Estimated by a model fitted to DFT

| formula | space group | case | theory | result |
|---|---|---|---|---|
| bixbyite In2O3 | - | mobile interstitial Cr in the +2 charge state | ML-estimated r2SCAN | kinetic barrier to long-range diffusion 1.02 eV |
| ZrO2 | P21/c | interstitial Ni atoms with charge +1, monoclinic | ML-estimated r2SCAN | migration barrier 2.54 eV |
| zircon-type hafnium orthosilicate | - | interstitial vanadium diffusion, q=+1 | estimated r2SCAN | migration barrier 0.75 eV |
| 4H-SiC | - | substitutional K on the C sublattice diffusing with a C vacancy with charge +1 | ML-predicted r2SCAN | energy barrier for diffusion (excluding formation) 4.56 eV |
| ZrSiO4 | I41/amd | interstitial Ca diffusion, zircon-type, charge +2 | ML-predicted r2SCAN | migration energy 0.31 eV |
| zinc-blende AlAs | - | He interstitial [+2] | surrogate r2SCAN | diffusion barrier 0.98 eV |
| rutile TiO2 | - | Pd on interstitial sites in the 0 charge state | ML-predicted r2SCAN | energy barrier for diffusion (excluding formation) 0.66 eV |
| ZnS | F-43m | Be atom at an interstitial site carrying total charge +2, zinc-blende | estimated r2SCAN | kinetic barrier to long-range diffusion 0.78 eV |
| Si3N4 | - | vacancy-mediated Te_N (V_N partner) in charge state +2, β-phase | ML-HSE06 | migration barrier 5.05 eV |
| BeO | P63mc | Ta interstitial in the +3 charge state, wurtzite | ML-predicted HSE06 | migration barrier 2.28 eV |
| LaAlO3 | - | +2 state of Mn atom at an interstitial site, rhombohedral | ML-r2SCAN | migration barrier 1.55 eV |
| SnO | - | 0 state of Be in interstitial configuration, tetragonal | ML-estimated HSE06 | migration barrier 0.88 eV |
| bixbyite Y2O3 | - | interstitial Se atoms carrying total charge +6 | estimated r2SCAN | energy barrier for diffusion (excluding formation) 2.49 eV |
| Si | Fd-3m | migration of interstitial Au, diamond-cubic, charge 0 | ML-predicted r2SCAN | long-range migration barrier 0.29 eV |
| Cu2O | Pn-3m | Ga interstitial carrying total charge +1, cuprite | estimated r2SCAN | migration barrier 0.58 eV |
| α-Al2O3 | - | +3 state of W(i) | ML-estimated r2SCAN | migration energy 3.54 eV |
| SrTiO3 | I4/mcm | F interstitial in the +1 charge state, tetragonal | surrogate r2SCAN | long-range migration barrier 1.72 eV |
| Si2N2O | Cmc21 | diffusing Zr interstitials in charge state +4, orthorhombic | ML-predicted r2SCAN | migration barrier 1.5 eV |
| wurtzite GaN | - | -5 state of vacancy-assisted Li on Ga sites (with V_Ga) | ML-predicted r2SCAN | rate-limiting migration barrier 1.87 eV |
| WSe2 | P63/mmc | interstitial Au diffusion, bulk 2H, charge +1 | ML-predicted r2SCAN | migration barrier 0.73 eV |
| HfO2 | Pca21 | Sc atom at an interstitial site with charge +3, polar orthorhombic | ML-predicted r2SCAN | rate-limiting migration barrier 2.52 eV |
| InP | - | -2 state of vacancy-assisted S on P sites (with V_P), zinc-blende | ML-predicted HSE06 | migration enthalpy 2.47 eV |
| ZnO | P63mc | vacancy-mediated Nb diffusion, wurtzite, on Zn's site, paired with a vacancy of Zn, charge 0 | surrogate HSE06 | diffusion barrier 1.57 eV |
| zinc-blende BAs | - | interstitially diffusing Au with charge -1 | ML-r2SCAN | migration enthalpy 1.19 eV |
| SnO2 | P42/mnm | vacancy-mediated As_Sn (V_Sn partner) carrying total charge -3, rutile | ML-estimated r2SCAN | activation energy for migration 2.61 eV |
| In0.5Ga0.5As, with In and Ga in alternate (001) planes (the real alloy is mostly random) | - | interstitial Lu atoms [+3] | ML-r2SCAN | migration barrier 1.38 eV |
| Ge1 O2 | P3121 | interstitial vanadium diffusion, α-quartz, charge state +3 | surrogate DFT (r2SCAN) | migration barrier 1.12 eV |
| MgO | Fm-3m | Mn migration by the vacancy mechanism, rock-salt, on Mg's site, paired with a vacancy of Mg, charge 0 | ML-estimated r2SCAN | long-range migration barrier 2.7 eV |
| Al | Fm-3m | P_Al + V_Al complex, fcc | surrogate r2SCAN | migration enthalpy 0.9 eV |
| AlN | P63mc | Sb interstitial in the +3 charge state, wurtzite | ML-estimated r2SCAN | kinetic barrier to long-range diffusion 1.87 eV |
| NiSi | - | Cd(Ni) diffusing via V(Ni), orthorhombic | surrogate r2SCAN | rate-limiting migration barrier 2.48 eV |
| CdTe | - | vacancy-mediated Si_Cd (V_Cd partner) with charge -2, zinc-blende | ML-estimated r2SCAN | kinetic barrier to long-range diffusion 1.65 eV |